The following values are all machine-learning estimates of the named functional's results, rather than calculations or measurements. Some random noise has been added.

For the cobalt-molybdenum pair (Co_{Ge}–Mo_{Ge}) in germanium, the Eb (isolated defects minus complex) for neutral defects expected from ML-hybrid DFT (HSE06) is 0.82 eV.
Evaluating the trapping energy (energy released when the neutral cluster binds one more neutral interstitial) for diamond cubic silicon containing a single Na interstitial attached to the vacancy-centred CV cluster with ML-hybrid DFT (HSE06) gives 3.22 eV.
Applied to interstitial N next to interstitial Pt in zinc-blende SiGe (F-43m, an ordered alloy), ML-hybrid DFT (HSE06) gives the complex binding energy (neutral pair from neutral constituents, positive if bound) as 2.0 eV.
Modelling a defect pair of the N interstitial and Ge-site Nb (Nᵢ–Nb_Ge) in zinc-blende SiGe (F4̄3m, cubic, ordered alloy) with ML-hybrid DFT (HSE06), one finds that the binding energy (positive if they attract) (between neutral defects) is 2.89 eV.
Note on the complex formed when interstitial Hf joins the S2V complex in diamond-cubic Ge (Fd-3m): trapping energy (energy released when the neutral cluster binds one more neutral interstitial) with ML-hybrid DFT (HSE06) is about 2.9 eV.
For diamond-cubic germanium (Fd-3m, No. 227) containing an extra vanadium atom between lattice sites attached to a vacancy decorated with one Ga on adjacent substitutional sites, ML-hybrid DFT (HSE06) gives the incremental binding energy (separate cluster and interstitial minus the combined complex, all neutral) as 3.08 eV.
The ML-hybrid DFT (HSE06) data give the total binding energy (energy released on assembling the neutral cluster from isolated neutral defects) for a vacancy with one S and one Se on neighbouring lattice sites in diamond-cubic Ge (Fd-3m) as about 4.56 eV.
Question: For the Mg–Cr complex (Mg_Si–Cr_i) in zinc blende SiGe (alloy with ordered site occupancy), what is the pair binding energy (neutral pair from neutral constituents, energy released on pairing) in ML-hybrid DFT (HSE06)? Answer: 2.1 eV.
The ML-hybrid DFT (HSE06) value of the pairing energy (neutral defects, energy cost of separating the pair) for Zr at a substitutional site neighboring C at a substitutional site in α-germanium is 1.6 eV.
We report the ML-hybrid DFT (HSE06) pair binding energy (positive if bound) for neutral defects for Ta_Ge-S_Ge in germanium as 1.7 eV.
Entry for substitutional Ga paired with the Cu interstitial in Ge: ML-hybrid DFT (HSE06) association energy (energy released on pairing) for neutral pair from neutral constituents = about 0.91 eV.
For a Pt substitutional on Ge paired with a Be substitutional on Ge in zinc-blende Si₀.₅Ge₀.₅ (ordered alloy phase), we find the ML-hybrid DFT (HSE06) binding energy (positive if they attract) (between neutral defects) to be 0.2 eV.
Within ML-hybrid DFT (HSE06), the pair binding energy (neutral defects, isolated defects minus complex) for P on Ge's site next to interstitial S in zinc-blende SiGe (F-43m, an ordered alloy) comes to 0.91 eV.
The binding energy (positive if they attract) (between neutral defects) that ML-hybrid DFT (HSE06) assigns to the Na-Pd pair (Na_Ge–Pd_i) in zincblende Si0.5Ge0.5 (chemically ordered alloy) is 2.3 eV.
The predicted binding energy (positive if they attract) (between neutral defects) for the C_Ge–Pd_Ge center in zinc-blende Si0.5Ge0.5 (No. 216, chemically ordered alloy), using ML-hybrid DFT (HSE06), is -0.2 eV.
